Estimates, from a fitted model

Columns: ML-estimated Debye temperature θ_D [K]; ML-estimated bulk modulus K [GPa]; ML-estimated volume per atom [Å³ per atom]
HfZn2O4 (R-3): 399 156 12.0
Ag3FMoO4: 167 64 14.4
Ga4Pt4Y3: 250 129 18.7
CoP2W2: 411 257 13.3
tetragonal Ho2InPd2 (#127): 218 87 21
AlGdIn: 256 67 24
Cu2MnSi: 339 125 12.3
Ni3Ga4Y3: 321 93 18.1
LaSr0.6Ba0.4NiO4: 374 125 13.5
Ga2LaRh3: 389 149 17.3
Ru0.8Ti1.2O3: 537 195 10.7
BaOs2P2: 294 92 19.9
YbNi4Ir (P6/mmm): 331 181 13.8
Cu3LaO12Sn4: 512 191 11.4
EuFeO4Sr: 412 133 13.3
BaAsAl: 281 43.0 28